{"compound": "Ca2V2ZnO8", "space_group": "Cm", "system": "at T = 300 K", "method": "ML-r2SCAN meta-GGA", "C_V per unit volume [MJ/(m³ K)]": 2.37}
{"compound": "Ba2CrSnO6", "space_group": "I4/mmm", "system": "at T = 300 K", "method": "ML-r2SCAN+U", "C_V per unit volume [MJ/(m³ K)]": 2.60}